Approximate values from a learned model (not calculations):

- Li2CeYF8 in I-4: ML-r2SCAN+U and HSE06 static dielectric constant 9.0
- TiInO4 in P2_1/c: ML-PBEsol+U static dielectric constant 42.8
- TlTaN3 in C2/m: ML-DFT-r2SCAN static dielectric constant 33.2
- RaSr2Hf2O7 in I4/mmm: ML-DFT-r2SCAN static dielectric constant 40.2
- Fr4Rb2Gd3Tl3F18 in Fm-3m: ML-DFT-r2SCAN static dielectric constant 11.0
- Mg4Sc3Al11Ge10N30 in P1: ML-DFT-r2SCAN static dielectric constant 9.9
- KLuMg6S8 in R-3m: ML-DFT-r2SCAN static dielectric constant 9.0
- NiO3 in C2/m: ML-r2SCAN+rVV10 and HSE06 static dielectric constant 6.6